Surrogate-model predictions

Compound	Method	Remark	Ideal work of separation (W_sep) [J/m2]
cubic Pt(111) with a cubic K(111) overlayer	surrogate r2SCAN+rVV10	-	1.88
orthorhombic Sb2S3(101) with a cubic Al(100) overlayer	surrogate r2SCAN+rVV10	this method failed a lab check: work of separation	0.86
R-3 Mo3Te4(10-11) on P4/mmm FePt(100)	surrogate r2SCAN+rVV10	-	1.88
cubic Rh(100) with a hexagonal Ru(10-10) overlayer	surrogate r2SCAN+rVV10	-	5.6